To the reader: each result here is what a machine-learned model estimates the named functional would give, not a calculation or measurement. Some random noise has been added.

Applied to an interstitial hafnium atom bound to a dopant-vacancy complex of composition C3V in diamond-cubic Ge (Fd-3m) (remark: all defects neutral), ML-HSE06 hybrid DFT gives the binding energy of the added interstitial as 6.5 eV.
The ML-HSE06 hybrid DFT result for the binding energy for neutral pair from neutral constituents (energy cost of separating the pair) of a substitutional copper impurity at the germanium site next to a substitutional yttrium impurity at the germanium site in zinc-blende SiGe (F-43m, ordered alloy) is 1.3 eV.
ML-HSE06 hybrid DFT puts the binding energy (positive if they attract) (between neutral defects) for the complex formed by an interstitial Cu atom and a Pt atom occupying a Ge lattice site (Cuᵢ–Pt_Ge) in zinc-blende Si₀.₅Ge₀.₅ (compositionally ordered alloy) at 1.5 eV.
The ML-HSE06 hybrid DFT functional places the pair binding energy for neutral pair from neutral constituents (energy cost of separating the pair) for the Nb_i–Li_Si complex in zinc blende SiGe (long-range-ordered alloy) at about 2.2 eV.
The ML-HSE06 hybrid DFT value of the capture energy (drop in energy on adding one neutral interstitial to the neutral cluster) for the complex formed when an extra copper atom between lattice sites joins the dopant-decorated vacancy Ga2V in germanium is 3.0 eV.
Note on the Ga_Si–Ti_i center in diamond cubic silicon (No. 227): Eb (positive = bound) for neutral defects with ML-HSE06 hybrid DFT is 1.7 eV.
In the ML-HSE06 hybrid DFT description of Nb substituting for Ge paired with a vanadium interstitial in zincblende Si0.5Ge0.5 (an ordered alloy), the E_bind for neutral pair from neutral constituents (energy cost of separating the pair) is 1.71 eV.
ML-HSE06 hybrid DFT | the palladium-gallium pair (Pd_i–Ga_Si) in zinc-blende GeSi (F-43m, cubic, ordered arrangement of the alloy atoms) | complex binding energy (neutral defects, > 0 is attractive) | about 1.2 eV
ML-HSE06 hybrid DFT puts the binding energy (positive if they attract) (between neutral defects) for Na on Ge's site next to W on Ge's site in zinc-blende SiGe (F-43m, an ordered alloy) at 1.1 eV.
What does ML-HSE06 hybrid DFT give for the total binding energy (neutral cluster relative to all its separate neutral parts, positive if bound) of a vacancy with one N and one Zn on neighbouring lattice sites in Si? 3.8 eV.
The predicted binding energy of the complex for neutral defects (energy released on pairing) for an interstitial silver atom paired with an interstitial nitrogen atom in diamond-cubic Ge (Fd-3m), using ML-HSE06 hybrid DFT, is 1.2 eV.
